Rough figures, taken from calculations and perturbed at random.

The approximate HSE06 + SOC result for the conduction band offset Ec(Hg0.3125Cd0.6875S0.3125Se0.6875) − Ec(In0.0625Al0.5Ga0.4375Sb) of the In0.0625Al0.5Ga0.4375Sb/Hg0.3125Cd0.6875S0.3125Se0.6875 interface on InAs(110) (remark: this method failed a lab check: barrier for electrons) is about -1.45 eV.
For the In0.25Al0.75As/In0.25Ga0.75P interface on GaAs(001), the conduction band offset Ec(In0.25Ga0.75P) − Ec(In0.25Al0.75As) at the approximate HSE06 + SOC level of theory is 0.17 eV.
Question: For the In0.25Ga0.75As0.0625Sb0.9375/GaSb interface on AlSb(001), what is the conduction band offset Ec(GaSb) − Ec(In0.25Ga0.75As0.0625Sb0.9375) in approximate HSE06 + SOC? Answer: 0.2 eV.
For the ZnSe0.8125Te0.1875/In0.0625Al0.4375Ga0.5P0.75Sb0.25 interface on Ge(110) (remark: this method failed a lab check: barrier for electrons), the conduction band offset Ec(In0.0625Al0.4375Ga0.5P0.75Sb0.25) − Ec(ZnSe0.8125Te0.1875) at the approximate HSE06 + SOC level of theory is 0.21 eV.
For a system consisting of KTaO3/AgNbO3 on AgNbO3(001) (remark: this method failed a lab check: barrier for electrons), the approximate dielectric-dependent hybrid + SOC conduction band offset Ec(AgNbO3) − Ec(KTaO3) is -0.7 eV.
Approximate HSE06 + SOC puts the conduction band offset Ec(InAs0.3125P0.6875) − Ec(In0.6875Al0.3125As) for the In0.6875Al0.3125As/InAs0.3125P0.6875 interface on InP(001) at about -0.3 eV.
The predicted conduction band offset Ec(InAs0.4375P0.5625) − Ec(In0.9375Al0.0625P) for In0.9375Al0.0625P/InAs0.4375P0.5625 on InP(001), using approximate HSE06 + SOC, is about -0.5 eV.
Based on approximate HSE06 + SOC, the conduction band offset Ec(Si0.78125Ge0.21875) − Ec(Si0.96875Ge0.03125) for the Si0.96875Ge0.03125/Si0.78125Ge0.21875 interface on Si(001) is estimated at about 0.3 eV.
We consider β-Al1.25In0.5Ga0.25O3/β-Al0.5Ga1.5O3 on β-Ga2O3(−201), for which the approximate dielectric-dependent hybrid + SOC conduction band offset Ec(β-Al0.5Ga1.5O3) − Ec(β-Al1.25In0.5Ga0.25O3) is -0.4 eV.
